Al4C2SeS (I-4, no. 82), N_S defect | ML-HSE06 (remark: further charges may be stable) | transition level above valence band (0/-1): 0.31 eV
amorphous Si36Sn27Ga20In17 oxide | ML-r2SCAN (remark: a learned potential made the glass) | static dielectric constant: 9.6
Ca4PNSe(110) surface (Cmcm, no. 63) | ML-r2SCAN | surface energy: 0.77 J/m2
P213 CoSi(110) on I4/mmm Ca4P2O(001) | ML-r2SCAN+rVV10 with HSE06 band edges (remark: this method failed a lab check) | electron barrier: 0.67 eV
SrSnO3/SrZrO3 on Ba0.5Sr0.5TiO3(001) | an ML model of a dielectric-dependent hybrid + SOC (remark: this method failed a lab check) | hole barrier from the first layer into the second: -0.24 eV
PbTeO4 (Pbcm, no. 57), 300 K | ML-r2SCAN | isotopically pure lattice thermal conductivity: 1.63 W/(m K)
Nb2RuPtC (P4/mmm, no. 123) | ML-r2SCAN | formation energy: -0.40 eV/atom
ZrO2 covered by Y3Ni | ML-r2SCAN (remark: a learned potential made the glass) | unrelaxed work of separation: 4.44 J/m²
SrHfO3(001)/ZnSnP2(110) | ML-r2SCAN+rVV10 with HSE06 band edges | valence offset (film less substrate): -3.06 eV
LaRhPdAu(111) surface (Pmmm, no. 47) | ML-RPBE | adsorption energy of OH by RPBE: -0.56 eV
Pt3AlGeP(001) surface (P2_1/c, no. 14) | ML-r2SCAN | surface energy: 1.14 J/m2
ZrOS (P213), Pt on O's site | ML-r2SCAN with HSE06 band edges (remark: further charges may be stable) | transition level above valence band (+1/0): 1.42 eV
FeRh(100)/Ge(110) contact, coincidence cell 4 | ML-r2SCAN+rVV10 with HSE06 band edges (remark: this method failed a lab check) | electron barrier: 0.69 eV
FeNi(001)/TlF(100) contact | ML-r2SCAN+rVV10 with HSE06 band edges (remark: this method failed a lab check) | electron barrier: 0.88 eV
SrRh2Ga3 (Cmcm), (001) surface | an ML model of the study of adsorption in HSE06+D4 (starting from r2SCAN's structures) | adsorption energy of S by HSE06+D4: -2.28 eV
Pa-3 ZnSe2(100) on F-43m CdTe(110) | ML-r2SCAN+rVV10 with HSE06 band edges | valence offset (film less substrate): 0.08 eV
interface between Ba0.7In0.3O1.15 and 4H-SiC | ML-r2SCAN with hybrid band edges (remark: a learned potential made the glass; this method failed a lab check) | electron barrier: -0.79 eV
Sr4TeMo3Cl4O10 (P4/mnc), (113) surface, from the bulk band edges | ML-r2SCAN | ionization energy: 5.60 eV
interface of InxGa1−xAs (x = 0.25) with InxAl1−xP (x = 0.625), coherently strained to (001)-oriented In0.9375Ga0.0625P | ML-HSE06 + SOC (remark: this method failed a lab check) | hole barrier from the first layer into the second: 0.59 eV
Fe2VCo6 (R3m, no. 160) | ML-r2SCAN | shear modulus: 98 GPa
Pb2ZnGeSe4 (I-42m, no. 121), Vac_Ge[0] defect, in the germanium-rich limit | ML-r2SCAN | formation energy: -0.19 eV
BaSi6 on GaP(110) | ML-r2SCAN | interface energy: -0.20 J/m²
Nb2C(100)/HfGeTe4(010) contact | ML-r2SCAN+rVV10 with HSE06 band edges (remark: this method failed a lab check) | electron barrier: 0.28 eV
a-Si50C50 (mass density 2.505 g cm⁻³) | ML-r2SCAN+rVV10 (remark: a learned potential made the glass) | formation energy: 0.25 eV/atom